All results below come from a machine-learned surrogate that estimates what the named method would give; none is a calculation or measurement. Some random noise has been added.

Applied to the In(101)/C-ended ζ-Fe2N-type W2C(110) interface after the addition of Cl at 3.8 atoms per nm² (remark: this method has passed no lab check, and failed one on pairs that react), ML-predicted r2SCAN+rVV10 gives the work of separation as 1.0 J/m2.
[ML-predicted r2SCAN] The interface segregation energy for the Co interstitial at the Si(001) face beneath a layer of Tl (hcp) (remark: an idealized interface) is about -1.0 eV.
When Ta(110) in contact with NaCl(001) (rock salt structure) across an interface containing 2/3 ML of Al (remark: not checked against measurements) is treated with ML-predicted r2SCAN, the separation energy per unit area (after relaxation, impurity kept on the side that minimizes the energy) is about 0.1 J/m².
The table lists the ML-predicted r2SCAN interface segregation energy for Se substituting for Si at the junction of V and SiGe(001) (remark: an idealized interface) as -2.8 eV.
The ML-predicted r2SCAN number for the work of separation after relaxation of the interface between Ag(001) and Ta-ended 211 MAX-type Ta2AlC(0001) containing H at an areal density of 9.2 nm^-2 (remark: not checked against measurements) is 1.4 J/m².
The ML-predicted r2SCAN result for the bulk-to-interface segregation energy of the YC2/Si(110) interface with the Sb_Si substitutional defect (remark: an idealized interface) is about -1.2 eV.
The ML-predicted HSE06 neutral-pair binding energy for S substituting for O and Co occupying one Ge site in adjacent positions in the rutile GeO2 lattice is 1.45 eV.
Property: neutral binding energy (referenced to the two isolated neutral defects, positive if pairing is favoured); system: a pair of adjacent defects in CdTe comprising the Mn interstitial and the Au interstitial; ML-predicted HSE06 value: 1.39 eV.
At the ML-predicted HSE06 level, the neutral binding energy (referenced to the two isolated neutral defects, positive if pairing is favoured) for the 1NN complex of Te occupying one C site with the Y_Si substitutional defect in 3C-SiC is 2.29 eV.
For a system consisting of the 1NN complex of La substituting for Si with interstitial Sc in SiGe (F-43m) (remark: all defects neutral), the ML-predicted HSE06 binding energy is about 2.8 eV.
Based on ML-predicted r2SCAN, the dopant segregation energy (positive if the dopant prefers the semiconductor interior to every interface site) for the Sc interstitial at an interface site in the ZrSi/Ge(001) stack (remark: an idealized interface) is estimated at about -2.11 eV.
